Predictions of a model fitted to DFT for known or invented materials (not first-principles results).

formula, space group, functional, vibrational free energy (298 K) [meV/atom]
CaNi3(CO3)4, R32, ML-r2SCAN+U, 84
CaCo4O7, C2/c, ML-DFT (r2SCAN), 46
Co2MgCl6, R-3, ML-r2SCAN+U, -14
Ru3SnHo4O16, Cmmm, ML-DFT (r2SCAN), 37
ScSbO4, Aea2, ML-DFT (r2SCAN), 53
Al2Ca3P4, Pnnm, ML-r2SCAN+rVV10, 9
HgRb2SiTe3Se, Cm, ML-r2SCAN+rVV10, -69
barite-type europous sulfate, -, ML-DFT (r2SCAN), 53
Ho4Na5C4O16F, I-4, ML-DFT (r2SCAN), 54
Ca2Si3S8, C2/m, ML-r2SCAN+rVV10, 12
K2LiAlAs2, Ibam, ML-DFT (r2SCAN), -19
AlYSr2O5, Cmc2_1, ML-DFT (r2SCAN), 31
TlRbH2AsO4F3, C2/c, ML-DFT (r2SCAN), 59
Sn2Zn3O7, Cmc2_1, ML-DFT (r2SCAN), 34
RhLa2P, Amm2, ML-DFT (r2SCAN), -47
Na5AuF8, I-4, ML-DFT (r2SCAN), 2
BaAs2O4, Fddd, ML-r2SCAN+U, 15
MnCoTeO6, P4_2nm, ML-r2SCAN+U, 56
Cr3AgO8, C2/m, ML-r2SCAN+U, 45
Zn(dca)2, Pnma, ML-DFT (r2SCAN), 91
AlClS2, I4/mcm, ML-DFT (r2SCAN), 4
Fe2Sr3N4, Imm2, ML-DFT (r2SCAN), 16
double perovskite IrLa2LiO6, -, ML-DFT (r2SCAN), 26
LiTaF6, R-3, ML-DFT (r2SCAN), 16